crystal	space group	functional	band center of the strongest IR absorption [cm-1]
CaPdReO6	P-31c	ML-r²SCAN and HSE06	532
Al2 Au7 In7 Ru1 Te28 Zn14	#31	ML-r²SCAN	253
Ca2(Se2O5)(SeO3)	P-1	ML-r²SCAN	711
Al2 Ge1 Ni1 O6	#148	ML-r²SCAN+U and HSE06	543
In2 Mo3 O12	#8	ML-r²SCAN	782
Mg1 Ni1 O3	#2	ML-r²SCAN+U and HSE06	580
Ag2SiSe2S	Cmc21	ML-r²SCAN+rVV10 and r²SCAN	466
Ge1 O5 Tm2	#14	ML-r²SCAN and HSE06	556
F3 I1 O16 Y12	#155	ML-r²SCAN	357
B1 Ba1 F3 O1	#14	ML-r²SCAN	959
Ca3 Cd2 O7	#36	ML-r²SCAN+U and HSE06	302
ordered Ba0.5Ca1.5Si	#26	ML-r²SCAN	191
Al5 Ge4 O17	#2	ML-r²SCAN	587
F7 Li1 V1	#4	ML-r²SCAN+U and HSE06	585
BeSO4·4H2O	I-4c2	ML-r²SCAN	3541
Ba1 Ge2 Ni2 O15 Si1 Te2	#9	ML-r²SCAN+U and HSE06	602
Cl7 O2 Tl1 W2	#19	ML-r²SCAN+U+rVV10 and HSE06	870
YTeF	P-6m2	ML-r²SCAN	258
Li4Sr3Si2N6	Pmn21	ML-r²SCAN	716
Ba3GeO4	Pnma	ML-r²SCAN	481
Gd2ZrO5	P21/c	ML-r²SCAN and HSE06	277
Mg3 O5 Ti1	#143	ML-r²SCAN+rVV10 and r²SCAN	411
Bi4 Cu1 O7	#63	ML-r²SCAN and HSE06	276
Al4 O7 Sr1	#31	ML-r²SCAN	836